Machine-learning estimates, not calculations

Task: estimate the ML-estimated r2SCAN result for Ta_Si + V_Si complex in the -1 charge state in SiC (4H).
Answer: migration enthalpy 4 eV

Q: What does estimated r2SCAN give for As(O) diffusing via V(O), q = +1 in bixbyite In2O3?
A: The rate-limiting migration barrier is 2.24 eV.

Task: estimate the ML-estimated HSE06 result for Ta in interstitial configuration in the +3 charge state in ZnSe (zinc-blende).
Answer: migration barrier 1.5 eV

Task: estimate the estimated HSE06 result for Sn_int with charge +4 in Sc2O3 (Ia-3) (bixbyite).
Answer: migration energy 2.21 eV

Q: What does ML-predicted HSE06 give for F substituting As and migrating via a As vacancy with charge +1 in In0.5Ga0.5As, with In and Ga in alternate (001) planes (the real alloy is mostly random)?
A: The hopping barrier for long-range diffusion is 2.46 eV.

Task: estimate the surrogate r2SCAN result for migration of interstitial hafnium in Al2O3 (R-3c) (corundum, charge 0).
Answer: migration barrier 2.18 eV

Task: estimate the ML-r2SCAN result for Ge_int in charge state 0 in cubic BN.
Answer: long-range migration barrier 1.83 eV

Task: estimate the surrogate HSE06 result for the Br interstitial, q = +1 in zinc-blende GaP.
Answer: migration barrier 1.35 eV

Q: What does surrogate HSE06 give for Mo interstitial, q = +1 in wurtzite GaN?
A: The migration energy is 1.58 eV.

Task: estimate the ML-estimated HSE06 result for mobile interstitial Co, q = +2 in TiO2 (P42/mnm) (rutile).
Answer: migration barrier 0.89 eV

Q: What does ML-predicted r2SCAN give for the +1 state of As_S bound to a nearest-neighbour S vacancy in ZnS (zinc-blende)?
A: The migration barrier is 1.87 eV.

Task: estimate the estimated HSE06 result for the interstitial Ge atom in the +4 charge state in SnO2 (rutile).
Answer: hopping barrier for long-range diffusion 0.44 eV

Task: estimate the ML-estimated r2SCAN result for interstitially diffusing Ti [+1] in HfO2 (P21/c) (monoclinic).
Answer: migration energy 2.77 eV

Task: estimate the surrogate HSE06 result for the interstitial Ba atom with charge +2 in La2O3 (P-3m1) (hexagonal).
Answer: energy barrier for diffusion (excluding formation) 1.2 eV